Q: What does ML-HSE06 hybrid DFT give for amorphous Si66La18Ti16 oxide (remark: a learned potential made the glass)?
A: The estimated energy gap including band tails is 4.9 eV.

Task: estimate the ML-HSE06 hybrid DFT result for amorphous arsenic-tellurium-sulfur (49 at.% As, 36 at.% Te and 15 at.% S) (remark: a learned potential made the glass).
Answer: estimated energy gap excluding band tails 1.6 eV

Q: What does ML-HSE06 hybrid DFT give for amorphous germanium-silicon-tellurium (15 at.% Ge, 25 at.% Si and 60 at.% Te) (remark: a learned potential made the glass)?
A: The estimated energy gap excluding band tails is 1.6 eV.

Q: What does ML-HSE06 hybrid DFT give for a-(Ga0.95Sc0.05)2O3 (remark: a learned potential made the glass)?
A: The estimated energy gap including band tails is 4.1 eV.

Task: estimate the ML-r2SCAN meta-GGA result for a-Si29.5Mg8.3O52.3N10 (remark: a learned potential made the glass).
Answer: estimated energy gap including band tails 3.8 eV

Q: What does ML-r2SCAN meta-GGA give for amorphous Si72Y28 oxynitride with 32% N (remark: a learned potential made the glass)?
A: The estimated energy gap including band tails is 3.6 eV.

Q: What does ML-r2SCAN meta-GGA give for amorphous Si82Ta18 oxide (remark: a learned potential made the glass)?
A: The estimated energy gap including band tails is 4.4 eV.

Task: estimate the ML-r2SCAN meta-GGA result for a-Si22.9Mg18.7O46.1N12.3 (remark: a learned potential made the glass).
Answer: estimated energy gap including band tails 3.4 eV

Task: estimate the ML-r2SCAN meta-GGA result for a-Si-Mg-Sr-O (cation ratio Si:Mg:Sr = 60:24:16) (remark: a learned potential made the glass).
Answer: estimated energy gap including band tails 4.4 eV

Q: What does ML-r2SCAN+D3 give for amorphous silicon-antimony-tellurium-sulfur (14 at.% Si, 6 at.% Sb, 4 at.% Te and 76 at.% S) (remark: a learned potential made the glass)?
A: The estimated energy gap excluding band tails is 2.0 eV.

Q: What does ML-HSE06 hybrid DFT give for amorphous Sb19Si8S73 (remark: a learned potential made the glass)?
A: The estimated energy gap excluding band tails is 2.3 eV.

Q: What does ML-HSE06 hybrid DFT give for amorphous germanium-arsenic-tellurium-selenium (37 at.% Ge, 22 at.% As, 33 at.% Te and 8 at.% Se) (remark: a learned potential made the glass)?
A: The estimated energy gap excluding band tails is 1.4 eV.

Task: estimate the ML-HSE06 hybrid DFT result for a-Si-Al-Ti-O (cation ratio Si:Al:Ti = 53:41:6) (remark: a learned potential made the glass).
Answer: estimated energy gap including band tails 4.6 eV

Task: estimate the ML-r2SCAN meta-GGA result for amorphous As84Ti16 oxide (remark: a learned potential made the glass).
Answer: estimated energy gap including band tails 3.1 eV

Q: What does ML-HSE06 hybrid DFT give for amorphous Si67Al28Ta5 oxide (remark: a learned potential made the glass)?
A: The estimated energy gap including band tails is 5.6 eV.

Task: estimate the ML-HSE06 hybrid DFT result for amorphous germanium-arsenic-tellurium-selenium (30 at.% Ge, 21 at.% As, 44 at.% Te and 5 at.% Se) (remark: a learned potential made the glass).
Answer: estimated energy gap excluding band tails 1.4 eV

Task: estimate the ML-HSE06 hybrid DFT result for amorphous Si61La29Al7Ti3 oxide (remark: a learned potential made the glass).
Answer: estimated energy gap including band tails 5.4 eV

Task: estimate the ML-HSE06 hybrid DFT result for a-Si28.7Mg9.1O53.5N8.7 (remark: a learned potential made the glass).
Answer: estimated energy gap including band tails 4.8 eV

Q: What does ML-HSE06 hybrid DFT give for amorphous Mg61Si25Sr14 oxide (remark: a learned potential made the glass)?
A: The estimated energy gap including band tails is 5.0 eV.

Q: What does ML-HSE06 hybrid DFT give for a-Ta14.5Si9.8Y9.4O59N7.3 (remark: a learned potential made the glass)?
A: The estimated energy gap including band tails is 4.3 eV.

Task: estimate the ML-r2SCAN meta-GGA result for a-Y38.5Ta2.5O49.6N9.5 (remark: a learned potential made the glass).
Answer: estimated energy gap including band tails 3.0 eV

Q: What does ML-HSE06 hybrid DFT give for amorphous silicon-antimony-tellurium-sulfur (16 at.% Si, 37 at.% Sb, 27 at.% Te and 20 at.% S) (remark: a learned potential made the glass)?
A: The estimated energy gap excluding band tails is 1.6 eV.

Q: What does ML-r2SCAN+D3 give for amorphous arsenic-antimony-sulfur (38 at.% As, 14 at.% Sb and 48 at.% S) (remark: a learned potential made the glass)?
A: The estimated energy gap excluding band tails is 1.8 eV.

Q: What does ML-r2SCAN meta-GGA give for a-Si30.1Sc8.5O38.7N22.7 (remark: a learned potential made the glass)?
A: The estimated energy gap including band tails is 3.1 eV.